At the ML-r2SCAN level, a (101)-oriented Mg$_{2}$TaAl$_{5}$ surface (I4/mmm, #139) shows a work function φ of 4.0 eV.
According to ML-r2SCAN+rVV10, TlAg$_{2}$RhBr$_{6}$ (R$\bar{3}$, #148) has an estimated energy band gap of 1.4 eV.
According to ML-r2SCAN, Zr$_{15}$SnO$_{32}$ (P1, #1) has an estimated energy band gap of 4.2 eV.
According to ML-r2SCAN and r2SCAN+rVV10, InGaWN$_{4}$ (P$\bar{1}$, #2) has an optical dielectric constant of 6.0.
At the ML-r2SCAN+rVV10 level, Sc$_{2}$Pt$_{9}$Sb (P4/mmm, #123) shows an E$_{f}$ of -0.8 eV/atom.
At the ML model of the study of a defect (r2SCAN+rVV10, against HSE06's band edges) level, interstitial H in B4As3S4 (P-3) (remark: further charges may be stable) shows a defect formation energy at mid-gap under the most favorable growth conditions of 1.8 eV.
According to ML-r2SCAN+U, CaV$_{5}$O$_{7}$ (P2$_{1}$, #4) (300 K) has a k$_{L}$ (no isotope scattering) of 9 W/mK.
At the ML-r2SCAN+rVV10 with HSE06 band edges level, a selenium-on-gallium antisite defect (SeGa) in Ga(SeH)Se (Pna2$_{1}$, #33) (remark: further charges may be stable) shows a (+/0) defect level above the top of the valence band of 0.9 eV.